Estimates from a network trained on simulations for known or invented materials (not calculations):

Calculations on LuInO3 (space group P63cm) with ML-r2SCAN yield an ion-clamped dielectric constant (r²SCAN) of 4.1. With ML-r2SCAN and r2SCAN+rVV10, we obtain for Y₂BeHg₃Te₆Se (space group C2, #5) an electronic dielectric constant of 10. With ML-r2SCAN+U and HSE06, we obtain for Ca₄AcGdSb₂O₁₂ (space group Pc, #7) an electronic dielectric constant of 3.6. With ML-r2SCAN+U and HSE06, we obtain for MgNbBr₆ (space group P1̄, #2) an electronic dielectric constant of 4.1.